# Predictions of a model fitted to DFT (not calculations)

Compound & Symmetry & Case & Theory & Remark & Result \\
\hline
orthorhombic W2C(010)/cubic PbSe(100) interface & - & - & ML-r²SCAN+rVV10 with HSE06 band edges & this method failed a lab check & electron injection barrier -0.16 eV \\
HfW3 & Fm-3m, cubic & - & ML-DFT-r2SCAN & - & average linear thermal expansion coefficient at 300 K 5.2 ppm/°C \\
AlHO & Cmmm, orthorhombic & (100) face, from the bulk band edges & ML-DFT-r2SCAN & - & ionisation energy 6.54 eV \\
GaIn2Sb3 & Cc, monoclinic & native Sb interstitial, at the defect's most favorable μ limit & ML-r²SCAN+rVV10 with HSE06 band edges & further charges may be stable & formation energy with the Fermi level at midgap 2.81 eV \\
Al4CoSi2N6O8 & P2/c, monoclinic & - & ML-DFT-r2SCAN & - & elastic shear modulus 98 GPa \\
copper containing dissolved fluorine at 500 kelvin & - & - & ML-DFT-r2SCAN & - & Gibbs energy of GB segregation -0.97 eV \\
Sb2PO10 & P21212 & As on O's site & ML-DFT-HSE06 & further charges may be stable & charge-state transition level (1+/0) referenced to the VBM 2.03 eV \\
Fe5O2 & C2/c, monoclinic & - & ML-DFT-r2SCAN & - & predicted energy gap 0.00 eV \\
NbTcO4 & I4_1md, tetragonal & at 300 kelvin & ML-DFT-r2SCAN & - & lattice contribution to thermal conductivity in the isotopically pure limit 12.1 W/m·K \\
Ba6Ni7F26 & Cm & - & ML-DFT-HSE06 & - & predicted energy gap 5.97 eV \\
a-Ca0.59Al0.29Hf0.12Ox & - & - & ML-r²SCAN+rVV10 & a learned potential made the glass & dens. 3.82 g/cm³ \\
BaMg2NiZn & P4/mmm, tetragonal & - & ML-DFT-r2SCAN & - & ħω_p 3.20 eV \\
Fe(110)/β-YF3-structured YF3(010) interface & - & - & ML-r²SCAN+rVV10 & this method failed a lab check & reversible work per unit area to separate the interface into two free surfaces 0.56 J m-2 \\
Cr4As3 & Cm, monoclinic & (010) face & ML-DFT-r2SCAN & - & surface energy 1.10 J m-2 \\
MnGa2O4 & Imma, orthorhombic & - & ML-r²SCAN+U & - & heat of formation -2.11 eV per atom \\
Fe & Pm-3n, cubic & dilute Hf solute & ML-DFT-r2SCAN & - & solution energy relative to the elemental solute 0.28 eV \\
Si(001) contacted by FeB4 & - & - & ML-r²SCAN with HSE06 band edges & this method failed a lab check & electron injection barrier 0.48 eV \\
GaAsSe & P4_2/mnm, tetragonal & - & ML-r²SCAN+rVV10 & - & heat of formation -0.39 eV per atom \\
Ag2Ge2RuS5 & R-3m & - & ML-r²SCAN+rVV10 & - & predicted energy gap 0.00 eV \\
crystalline HfMoC2 on amorphous HfO2 & - & - & ML-DFT-r2SCAN & a learned potential made the glass; this method failed a lab check & gate electrode EWF 4.15 eV \\
LaLi2O4 & I4_1/a, tetragonal & - & ML-r²SCAN and HSE06 & - & static dielectric constant κ 12.1 \\
Ce2N2Se & P-3m1, trigonal & (0001) face & ML-DFT-r2SCAN & - & surface energy 0.97 J m-2 \\
junction between BiAlO3 and SrTiO3, coherently strained to (001)-oriented BaTiO3 & - & - & an ML model of a dielectric-dependent hybrid with spin–orbit coupling & this method failed a lab check & valence band offset ΔE_v (positive if lower in the second layer) 0.33 eV \\
Ti7TaN8 & Fm-3m, cubic & neutral Ti vacancy defect, Ti-rich & ML-DFT-r2SCAN & - & formation enthalpy 2.29 eV \\
ZrBr2 & P6_3/mmc, hexagonal & temperature: 300 & ML-r²SCAN+D4 & - & average lattice thermal conductivity κ_L at 300 K without isotope scattering (Boltzmann transport equation, r2SCAN) 16.9 W/m·K \\
Ti3CoBi5 & P-62m & - & ML-DFT-r2SCAN & - & elastic shear modulus 27.2 GPa \\
SrCu4In2Ge4 & C2/m, monoclinic & (101) face & ML-DFT-r2SCAN & - & workfunction 3.97 eV \\
zinc-blende ZnTe(100) deposited on hexagonal CaP(10-10) & - & - & ML-r²SCAN+rVV10 & this method failed a lab check & work per unit area to separate the interface into two free surfaces 1.14 J m-2 \\
P-62m TaN(10-11) on Fm-3m Cs2ZrCl6(110) & - & - & ML-r²SCAN+rVV10 with HSE06 band edges & this method failed a lab check & electron injection barrier 0.55 eV \\
Gd4Mg3Ti3B2O18 & P-1, triclinic & - & ML-r²SCAN, quasi-harmonic to first order & - & mean linear thermal expansion coefficient at 300 K from r2SCAN 8.2 ppm/°C \\
CaCu3Sc2 & Cmmm, orthorhombic & (221) face & ML-DFT-r2SCAN & - & surface energy 1.10 J m-2 \\
SrAu3Si & I4mm, tetragonal & - & ML-DFT-r2SCAN & - & heat of formation -0.55 eV per atom \\